tantalum(110)/beryllium aluminate (101) stack by ML-r²SCAN+rVV10 (remark: this method failed a lab check) → work of separation W_sep 2.04 J/m²
titanium(0001)/titanium nitride (110) stack by ML-r²SCAN+rVV10 (remark: this method failed a lab check) → work of separation W_sep 4.57 J/m²
CuZn(110)/lead tungstate (101) stack by ML-r²SCAN+rVV10 (remark: this method failed a lab check) → work of separation W_sep 0.52 J/m²
vanadium(110)/potassium bromide (110) stack by ML-r²SCAN+rVV10 (remark: this method failed a lab check) → work of separation W_sep 0.66 J/m²
Al(111) on RuB2(110) (ruthenium diboride structure) by ML-r²SCAN+rVV10 (remark: this method failed a lab check) → work of separation W_sep 2.88 J/m²
platinum(111)/magnesium diboride (10−11) stack by ML-r²SCAN+rVV10 (remark: this method failed a lab check) → work of separation W_sep 4.10 J/m²
lead(001)/magnesium fluoride (110) stack by ML-r²SCAN+rVV10 (remark: this method failed a lab check) → work of separation W_sep 0.33 J/m²
nickel monoaluminide (110)/corundum-type indium oxide (11−20) stack by ML-r²SCAN+rVV10 (remark: this method failed a lab check) → work of separation W_sep 1.98 J/m²
calcium(001)/lanthanum aluminate (10−14) stack by ML-r²SCAN+rVV10 (remark: this method failed a lab check) → work of separation W_sep 1.16 J/m²
AgMg(110) on ZrO2-ended BaZrO3(001) (cubic perovskite structure) by ML-r²SCAN+rVV10 (remark: this method failed a lab check) → work of separation W_sep 1.03 J/m²
copper(001)/dititanium nitride (101) stack by ML-r²SCAN+rVV10 (remark: this method failed a lab check) → work of separation W_sep 2.94 J/m²
cadmium(0001)/lanthanum indate (010) stack by ML-r²SCAN+rVV10 (remark: this method failed a lab check) → work of separation W_sep 1.78 J/m²
aluminum(111)/YLF(112) stack by ML-r²SCAN+rVV10 (remark: this method failed a lab check) → work of separation W_sep 0.35 J/m²
iridium(111)/molybdenum mononitride (10−10) stack by ML-r²SCAN+rVV10 (remark: this method failed a lab check) → work of separation W_sep 3.26 J/m²
silver(111)/tantalum(V) nitride (110) stack by ML-r²SCAN+rVV10 (remark: this method failed a lab check) → work of separation W_sep 1.03 J/m²
Hf(0001) on VC(110) (rock salt structure) by ML-r²SCAN+rVV10 (remark: this method failed a lab check) → work of separation W_sep 5.55 J/m²
zirconium(0001)/Ti-ended lead titanate (100) stack by ML-r²SCAN+rVV10 (remark: this method failed a lab check) → work of separation W_sep 2.94 J/m²
cobalt aluminide (110)/yttrium fluoride (010) stack by ML-r²SCAN+rVV10 (remark: this method failed a lab check) → work of separation W_sep 0.35 J/m²
scandium trialuminide (111)/tetragonal zirconia-type zirconia(001) stack by ML-r²SCAN+rVV10 (remark: this method failed a lab check) → work of separation W_sep 1.39 J/m²
chromium(110)/Sr-ended strontium stannate (010) stack by ML-r²SCAN+rVV10 (remark: this method failed a lab check) → work of separation W_sep 1.22 J/m²
strontium(111)/V-ended SrVO3(001) stack by ML-r²SCAN+rVV10 (remark: this method failed a lab check) → work of separation W_sep 2.63 J/m²
tin(100)/lanthanum aluminate (10−10) stack by ML-r²SCAN+rVV10 (remark: this method failed a lab check) → work of separation W_sep 0.67 J/m²
lithium(110)/B-ended aluminum diboride (0001) stack by ML-r²SCAN+rVV10 (remark: this method failed a lab check) → work of separation W_sep 3.09 J/m²
palladium(001)/platinum silicide (011) stack by ML-r²SCAN+rVV10 (remark: this method failed a lab check) → work of separation W_sep 3.79 J/m²